Surrogate-model predictions (not first-principles results)

Crystal; Symmetry; Functional; Result
CaTiAs2RuO10; C2/m; ML-r2SCAN + spin-orbit coupling; conduction spin splitting 0.0 meV
C20H15GaCl2Sn; C2/c; ML-r2SCAN+rVV10; gap slope with pressure -130 meV/GPa
GaCsSO3Br3F; P1; ML-r2SCAN+rVV10; volume 24.8 Å³ per atom
Zn4Pd3CaSc2; P-4m2; ML-r2SCAN; interband ε2 (0.5 eV) 96
Cd6Mg9As10; P4_2/nmc; ML-r2SCAN; Debye temperature of the mean phonon frequency 299 K
Sn4InZn3Sr2; P-4m2; ML-r2SCAN; elastic constant (C13) 31 GPa
Mg8GeTe3Mo3O25; Ibam; ML-r2SCAN; cohesive energy 5.06 eV/atom
Nb6Si3BiC7; I4mm; ML-r2SCAN; rms Fermi velocity 4.83 ×10⁵ m/s
NiHo2O4; P4_2/mnm; ML-r2SCAN+U; elastic constant (C66) 93.0 GPa
Al3Li4Si3O12F; P-43n; ML-r2SCAN; vibrational free energy (298 K) 74 meV/atom
Ru5Cu2Zn4Sc5Hf2; Pbcm; ML-r2SCAN; cohesive energy with spin-orbit coupling 4.73 eV/atom
KAlAsO4F; P42_12; ML-r2SCAN; estimated least direct gap 4.87 eV